Rough figures, taken from calculations and perturbed at random.

Estimated unrelaxed work of separation for 1L-GeSe/WSi₂ (110) (approximate r²SCAN+rVV10): 1.4 J/m².
Approximate r2SCAN meta-GGA segregation energy at the deepest site for Ga-doped Mo at 700 K: about -0.9 eV.
Going by approximate r2SCAN meta-GGA, the upper bound on the migration barrier (in all three dimensions) for Zr migration by the interstitial mechanism in HfO2 (P21/c, monoclinic, charge +2) should be 2.4 eV.
System: interstitial Cl at the Si₀.₅Ge₀.₅/Si(111) interface (1.95×10¹⁴ cm⁻²) (remark: the alloy is an ordered stand-in); functional: approximate r2SCAN meta-GGA; segregation energy (from the interior of Si): -0.29 eV.
For the vacancy–vacancy complex (V_O–V_O) in cubic yttrium(III) oxide, the approximate PBE0 binding energy (positive if they attract) (v_O(0) + v_O(+1) → v_O–v_O(+1)) is 1.17 eV.
At the approximate HSE06 hybrid DFT level, the binding energy (positive if they attract) (between neutral defects) for the F–P complex (Fᵢ–P_Si) in low quartz (silicon dioxide) (remark: P_Si–F_i(0) is lower with its parts further apart; F_i can rearrange into a lower defect) is about 4.98 eV.
